Calculated results with some random noise added

Task: estimate the approximate HSE06 hybrid DFT result for chromium diffusing interstitially in 4H-carborundum [No. 186] (neutral charge state) (remark: At the highest saddle the closed shell isn't the lowest electronic state; If the spin changes on the way, to 2 unpaired electrons, the barrier in r2SCAN in the smaller cell could be as low as 3.01 eV; If the spin changes on the way, to 4 unpaired electrons, the barrier in r2SCAN could be as low as 2.60 eV; If the spin changes on the way, to 4 unpaired electrons, the barrier in HSE06 could be as low as 2.50 eV).
Answer: migration barrier (within the (0 0 1) plane) 3.89 eV

Task: estimate the approximate HSE06 hybrid DFT result for Ge on Si's site next to Sn on Si's site in α-quartz SiO2 [P3221].
Answer: binding energy (positive if they attract) (Ge_Si(0) + Sn_Si(0) → Ge_Si–Sn_Si(0)) 0.04 eV

Task: estimate the approximate HSE06 hybrid DFT result for a zinc–carbon defect pair (Zn(Ga)–C(O)) in β-gallium sesquioxide [No. 12].
Answer: binding energy (positive if they attract) (between neutral defects) 1.46 eV

Q: What does approximate HSE06 hybrid DFT give for a vacancy–nitrogen defect pair (V(O)–N(O)) in zirconium(IV) silicate [No. 141] (remark: N_O–v_O(+4) may not be converged)?
A: The binding energy (positive if they attract) (N_O(+2) + v_O(+2) → N_O–v_O(+4)) is -0.53 eV.